# Neural-network predictions for real and hypothetical materials (not first-principles results)

[ML-r²SCAN and r²SCAN+rVV10] Sr2Re6S11 in R-3c: high-frequency dielectric constant ε∞ = 8.9
[ML-HSE06] LiSrTiO3 in C2/c: high-frequency dielectric constant ε∞ = 4.12
[ML-r2SCAN] RbTlMo3WS11 in P21/m: electronic contribution to the dielectric constant from r2SCAN = 7.15
[ML-r2SCAN] MgBeO2 in Pna21: high-frequency dielectric constant ε∞ = 2.89
[ML-HSE06] Ba2AgScO4 in P4/mmm: high-frequency dielectric constant ε∞ = 4.16
[ML-r2SCAN] MgNiSn2Ge2O10 in Cmcm: high-frequency dielectric constant ε∞ = 3.72
[ML-r2SCAN] AgInGa14O24 in P4/nnc: high-frequency dielectric constant ε∞ = 4.43
[ML-HSE06, on the structure from r²SCAN] Pd2SeCO2F6 in P-1: optical dielectric constant ε∞ calculated with HSE06 = 2.78
[ML-r²SCAN+U and HSE06] CuPtCrO4 in P4_122: high-frequency dielectric constant ε∞ = 8.3
[ML-HSE06] PdH6P4O4 in P2_1/m: high-frequency dielectric constant ε∞ = 3.27
[ML-r2SCAN] YAlSiO in R-3m: electronic contribution to the dielectric constant from r2SCAN = 10.8
[ML-PBEsol+U] Tb3Fe5O12 garnet: high-frequency dielectric constant ε∞ = 5.80
[ML-r²SCAN+U and HSE06] Ni2PdPtO6 in R3: high-frequency dielectric constant ε∞ = 8.9
[ML-HSE06] H2Si2O3 in R-3m: high-frequency dielectric constant ε∞ = 2.38
[ML-r2SCAN] BaSrMgSb2 in P-4: high-frequency dielectric constant ε∞ = 8.8
[ML-r2SCAN] SrSnSiO5 in C2/c: electronic contribution to the dielectric constant from r2SCAN = 3.23
[ML-r2SCAN] NaBaSnTaO6 in P4/nmm: high-frequency dielectric constant ε∞ = 4.15
[ML-r2SCAN] TmCu3I6 in P-31m: electronic contribution to the dielectric constant from r2SCAN = 4.87
[ML-HSE06] Sr2MnO3 in Pnma: high-frequency dielectric constant ε∞ = 3.73
[ML-HSE06] antimony(III) oxyfluoride in Pnma: high-frequency dielectric constant ε∞ = 3.70
[ML-HSE06] C18H15NO6 in P-1: high-frequency dielectric constant ε∞ = 2.99
[ML-r2SCAN] LaTi3VO10 in P1: electronic contribution to the dielectric constant from r2SCAN = 5.39
[ML-r2SCAN] Sr2HoSb3Te8 in I4_1/amd: high-frequency dielectric constant ε∞ = 16.7
[ML-r²SCAN and r²SCAN+rVV10] OsTe2Cl12 in Ama2: high-frequency dielectric constant ε∞ = 4.31